Machine-learning estimates, not calculations

cubic LaRu₂(110) deposited on cubic HfW₂(110)
functional: surrogate r²SCAN+rVV10
ideal work of separation: 5.6 J m⁻²

cubic ZrRu(110) deposited on orthorhombic Ni₂Si(101)
functional: surrogate r²SCAN+rVV10
ideal work of separation: 4.2 J m⁻²

Pm-3m TbZn(111) on P-3m1 HfSe2(0001)
functional: surrogate r²SCAN+rVV10
remark: this method failed a lab check: work of separation
ideal work of separation: 1.7 J m⁻²

CsCl-type TbMg(100) deposited on orthorhombic CoGe₂(201)
functional: surrogate r²SCAN+rVV10
ideal work of separation: 3.1 J m⁻²